* Hf (0001)/1L Bi2Se3 contact: ML-r2SCAN+rVV10 with HSE06 band edges (remark: this method failed a lab check) n-type barrier height -0.48 eV
* Cs2SnAs2Se9 (P21): ML-r2SCAN+rVV10 effective mass (holes) 2.52 m₀